Estimates for ideal, clean interfaces

compound, functional, remark, work of separation [J/m2]
Pm-3n Mo3Si(111) on R-3m RbErS2(0001), ML-r2SCAN+rVV10, this method failed a lab check: work of separation, 0.41